Estimates, from a fitted model

For each compound: ML-estimated band gap [eV]; ML-estimated bulk modulus [gigapascals]; ML-estimated characteristic Debye temperature [K]; ML-estimated average volume per atom [Å³]
ScGeTe3, 0.71 32.0 190 30
RbNa₀.₀₁H₁.₉₉I₃O₉, 4.08 25.3 220 14.8
MgS₆Si₂Tl₄, 2.39 27.5 160 25
Hf3Si2Hg9Se19, 1.32 40.3 160 26
La₃InGe₀.₄Sn₀.₁S₇, 2.51 59 270 24
O₄PW, 2.12 86 380 12.3
SiH₆C₂S, 5.65 7.2 260 12.3
GaS₈Zr₄, 1.07 74 310 21
Tl0.0055Cu0.5445Ag0.4InTe2 (I-42d), 0.90 38.7 180 31
Be₀.₉₄Hg₀.₀₆ZnS₂, 4.06 90 430 17.1
Sn₀.₅₃Ge₀.₄₇Se, 0.95 37.3 190 25
ClOZr, 1.41 40.7 290 18.0
Na₂PdI₅.₈₂Br₀.₁₈O₁₈, 2.08 30.4 230 15.1
Ge0.83Ru0.17O2 (Fd-3m), 2.51 193 620 10.3
Ag₂CsPS₄ (I-42m, no. 121), 3.05 40.9 200 24
CsCuN₂, 2.00 22.7 190 23
OSY, 2.65 104 390 17.2
Ag6As0.1P0.9S5Br, 1.95 43.1 160 21
Ce0.89Gd0.11O2, 3.15 200 440 13.4
CsY₀.₉₂La₀.₀₈ZnSe₃, 2.49 26.1 180 30
Ag₂Se₄W (I-42m, no. 121), 1.65 17.6 140 26
O₁₀SrY₂Zr₃, 5.19 161 560 13.3
Cs₂ZnSn₃Se₇.₉₂O₀.₀₈, 2.04 18.5 150 33
Cs₄Ge₃S₉Sr, 3.13 19.2 170 31